Learned estimates of DFT results for known or invented materials (not simulated directly).

orthorhombic Hg2GeS2 in Amm2, no. 38 (temperature: 300) was studied in ML-DFT (r2SCAN), where its direction-averaged phonon thermal conductivity of the isotopically pure crystal at room temperature from the Boltzmann transport equation with r2SCAN equals 0.6 W m⁻¹ K⁻¹.